crystal & space group & case & method & remark & result \\
\hline
Ti$_4$WRu$_5$(001) surface & No. 123 & - & ML-r²SCAN & - & γ$_{surf}$ 2.88 J/m2 \\
amorphous Al70Ti17La13 oxide & - & - & ML-r²SCAN+rVV10 & a learned potential made the glass & volumetric mass density 3.86 g/cm³ \\
Hf$_5$VFe$_4$(210) surface & No. 123 & - & ML-r²SCAN & - & γ$_{surf}$ 2.40 J/m2 \\
amorphous W$_{35}$B$_{43}$P$_{22}$ & - & - & ML-r²SCAN & a learned potential made the glass & energy of formation from the elements 0.04 eV/atom \\
ZrSiSe/1L-TiS$_3$ contact & - & - & ML-r²SCAN+rVV10 with HSE06 band edges & this method failed a lab check & barrier height Φ$_{Bn}$ 0.35 eV \\
Ba12Ca12CeSn5O36 & P-3 & (2-1-11) surface & ML-r²SCAN & - & γ$_{surf}$ 0.99 J/m2 \\
NiRh$_2$Ir & No. 139 & - & ML-r²SCAN & - & estimated band gap E$_g$ 0.00 eV \\
Al$_2$Si$_4$O$_{11}$ & No. 2 & - & ML-r²SCAN and PBEsol+U & - & clamped-ion dielectric permittivity ε(∞) 2.45 \\